{"compound": "Er(IS₃)₃·2H₂O", "space_group": "P1̄, no. 2", "method": "ML-r²SCAN+rVV10", "hole mass [m_0]": 2.11}
{"compound": "Ca₂YTi₂FeO₉", "space_group": "P2₁/c, no. 14", "method": "ML-r²SCAN+U", "hole mass [m_0]": 3.7}
{"compound": "YCu2ScO4", "space_group": "R-3m", "method": "ML-r2SCAN", "hole mass [m_0]": 3.02}
{"compound": "YGaSe₃", "space_group": "P2₁/c, no. 14", "method": "ML-r2SCAN", "hole mass [m_0]": 0.85}
{"compound": "RaVS₃", "space_group": "Cmc2₁, no. 36", "method": "ML-r2SCAN", "hole mass [m_0]": 4.3}
{"compound": "KBa₃Sn₂TaO₁₀", "space_group": "P4/mmm, no. 123", "method": "ML-r2SCAN", "hole mass [m_0]": 2.10}
{"compound": "Pd₂HfO₆", "space_group": "P3̄1m, no. 162", "method": "ML-r2SCAN", "hole mass [m_0]": 3.3}
{"compound": "LuBr₃·6H₂O", "space_group": "P2/c, no. 13", "method": "ML-r²SCAN+rVV10", "hole mass [m_0]": 5.1}
{"compound": "C₇H₅FeN₆S", "space_group": "P2₁/c, no. 14", "method": "ML-r²SCAN+rVV10", "hole mass [m_0]": 11.1}
{"compound": "KRa₆NaRu₂O₁₂", "space_group": "R3̄c, no. 167", "method": "ML-r2SCAN", "hole mass [m_0]": 9.7}
{"compound": "FeGeF₇", "space_group": "P2₁/c, no. 14", "method": "ML-r²SCAN+U+rVV10", "hole mass [m_0]": 14.7}
{"compound": "B4H8NiP2O6", "space_group": "C2/c", "method": "ML-r²SCAN+U+rVV10", "hole mass [m_0]": 5.1}
{"compound": "Bi2OSe2", "space_group": "P4/nmm", "method": "ML-r2SCAN", "hole mass [m_0]": 0.280}
{"compound": "CaCo2O4", "space_group": "Pmmn", "method": "ML-r²SCAN+U", "hole mass [m_0]": 4.2}
{"compound": "melilite-type dibarium magnesium disilicate", "method": "ML-r²SCAN+rVV10, averaged at 300 K", "average hole effective mass [m_0]": 5.5}
{"compound": "CaMg5As4", "space_group": "P-3m1", "method": "ML-r2SCAN", "hole mass [m_0]": 0.44}